Surrogate-model predictions

Fm-3m TbN(100) on Fm-3m RbF(100)
functional: ML-r2SCAN+rVV10
W_sep: 0.4 J m⁻²

R-3m Sb2Te2Se(0001) on Fm-3m SrF2(111)
functional: ML-r2SCAN+rVV10
W_sep: 0.3 J m⁻²

P6/mmm YSi2(10-11) on P21/c MoO2(100)
functional: ML-r2SCAN+rVV10
W_sep: 1.4 J m⁻²

hexagonal TaB₂(101̄1)/hexagonal WN(101̄0) junction
functional: ML-r2SCAN+rVV10
W_sep: 1.8 J m⁻²

orthorhombic Hf₃AlN(021)/tetragonal MoO₂(100) junction
functional: ML-r2SCAN+rVV10
W_sep: 3.2 J m⁻²

ruthenium diboride-structured OsB₂(210) with a Pt₃Sn(111) overlayer
functional: ML-r2SCAN+rVV10
remark: this method has passed no lab check, and failed one on pairs that react
W_sep: 3.1 J m⁻²

C15 ZrW₂(100)/cubic LaNi₂(110) junction
functional: ML-r2SCAN+rVV10
W_sep: 3.8 J m⁻²

cubic LaMg(110)/hexagonal PdTe(101̄1) junction
functional: ML-r2SCAN+rVV10
W_sep: 2.3 J m⁻²